Values estimated by a neural network (not calculations).

Q: What does ML-r²SCAN give for HfZrMoPd [P4mm, #99]?
A: The single-crystal elastic constant C66 is 51.7 GPa.

Q: What does ML-r²SCAN give for La4Zn5P [P-1]?
A: The reflectivity at the dip is 46.7 %.

Task: estimate the ML-r²SCAN result for Hf3RhGe3 [C2/m, #12].
Answer: optical reflectivity R at 633 nm 49.5 %

Task: estimate the ML-r2SCAN shifted to the HSE06 gap result for Cs3K3Zr2F14 [Pc, #7].
Answer: estimated excess of the optical onset over the energy gap 0.201 eV